Estimated by a model fitted to DFT

| Formula | Method | Remark | Ideal work of separation [J/m²] |
|---|---|---|---|
| cubic TlBr(110) on a hexagonal AlN(0001)B substrate | ML-r²SCAN+rVV10 | - | 1.2 |
| Al₃Sc(111)/lithiophosphate-structured Li₃PO₄(010) interface | ML-r²SCAN+rVV10 | this method failed a lab check: a work of adhesion's change between two substrates | 0.9 |
| orthorhombic Cu₂SnTe₃(010) on a tetragonal PbTiO₃(100) substrate | ML-r²SCAN+rVV10 | this method failed a lab check: work of separation | 0.4 |
| tetragonal Ti₅Se₄(110) on a full-Heusler Co₂FeAl(110) substrate | ML-r²SCAN+rVV10 | - | 2 |